Values estimated by a neural network for possibly hypothetical materials (not simulated directly):

CsGdO(P2O7) (P21/c) / ML-r²SCAN+U shifted to the HSE06 gap / ideal solar cell efficiency for a 0.5 μm thick absorber with direct absorption only: 0 %
Ca5 Pd2 Y1 (I4/mcm), (001) surface plane / ML-r2SCAN / half the trace of the surface stress tensor (tensile positive): 0.2 N/m
Cd2 Mg4 Pb3 (Immm) / ML-r2SCAN / magnetic moment per atom: 0.00 Bohr magnetons per atom
Er1 V4 Zn8 (I4/mmm) / ML-r2SCAN (remark: 4f moments left out) / magnon band width: 508 meV
MnPd6Al (P4/mmm) / ML-r2SCAN / luminous transmittance T_lum for a 10 nm thin film: 18 %
ordered ZnTe0.25S0.75 (R3m), F_S, in the growth environment that most promotes this defect / ML-r²SCAN with HSE06 band edges (remark: further charges may be stable) / ΔEf(q = +1) with the Fermi energy at the VBM: 0.7 eV
Ga2 Hf2 Ni1 (P4/mbm) / ML-r2SCAN / reflectivity at the bottom of the spectral dip: 46 %
Au6 Ga3 Os10 Si17 (P4/mmm) / ML-r2SCAN / energy of the lowest-lying plasmon: 21 eV